# Predictions of a model fitted to DFT for materials that may not exist (not first-principles results)

Calculations on trigonal Hf2Zr8TiAgN9 in P3m1, no. 156 with ML-DFT (r2SCAN) yield a C11 of 405 GPa. Calculations on rhombohedral Ag2MgSe2 in R-3m, no. 166 with ML-DFT (r2SCAN) yield a C11 of 98 GPa. With ML-DFT (r2SCAN), we obtain for triclinic Mg2ZnPbAu in P-1, no. 2 a C11 of 85 GPa. With ML-DFT (r2SCAN), we obtain for CuTe3Ru2Au6 in R3 a C11 of 129 GPa. With ML-r²SCAN+rVV10, we obtain for triclinic C24H24VP6O4 in P-1, no. 2 a C11 of 27 GPa. Calculations on Ru2BeSi in Fm-3m with ML-DFT (r2SCAN) yield a C11 of 415 GPa. With ML-DFT (r2SCAN), we obtain for monoclinic Y3Al2Si2 in C2/m, no. 12 a C11 of 154 GPa. Calculations on monoclinic Co4H8BaN2O6 in C2/c, no. 15 with ML-r²SCAN+U+rVV10 yield a C11 of 82 GPa. Calculations on rhombohedral ZrTa6Ga4 in R-3m, no. 166 with ML-DFT (r2SCAN) yield a C11 of 292 GPa. With ML-r²SCAN+rVV10, we obtain for monoclinic Fr2Gd6N2Te7 in C2/m, no. 12 a C11 of 58 GPa. With ML-DFT (r2SCAN), we obtain for NaNi2 in P6/mmm a C11 of 164 GPa. Calculations on hexagonal Ca10Ag3Sn3Se2 in P6/m, no. 175 with ML-DFT (r2SCAN) yield a C11 of 66 GPa. With ML-r²SCAN+rVV10, we obtain for triclinic C11H9CePb2O7 in P-1, no. 2 a C11 of 54 GPa. Calculations on monoclinic LiGeF5 in C2/c, no. 15 with ML-DFT (r2SCAN) yield a C11 of 85 GPa. With ML-DFT (r2SCAN), we obtain for Zr16In4Ni3Pt in Pm a C11 of 172 GPa. Calculations on trigonal Zn3CCa2 in P-3m1, no. 164 with ML-DFT (r2SCAN) yield a C11 of 111 GPa.